Source of all values: a machine-learned model estimating the named method's output, not calculations or measurements. Some random noise has been added.

Checked the ML-predicted r2SCAN dopant segregation energy for substitutional As on the Si site at the interface of Si(001) with an overlayer of HfNi2Si2 (relaxed from COD 1539240) (remark: an idealized interface) and got -0.6 eV.
ML-predicted r2SCAN puts the segregation energy (dopant energy at the best interface site minus that inside the semiconductor) for the B interstitial at the interface that Si(001) forms with YIr (relaxed from COD 1523282) (remark: an idealized interface) at about -3.2 eV.
Modelling a single Sc interstitial in the interfacial region of Zr2Si/SiGe(110) (remark: an idealized interface) with ML-predicted r2SCAN, one finds that the interfacial segregation energy is -1.9 eV.
In the case of an interstitial Al atom at the interface between Be (hcp) and Si(110) (remark: an idealized interface), the segregation energy per dopant atom from ML-predicted r2SCAN is -1.8 eV.
Here the interfacial segregation energy for Mg occupying one Si site at the buried interface of NiGa-covered SiGe(001) (remark: an idealized interface) is given by ML-predicted r2SCAN as -1.52 eV.
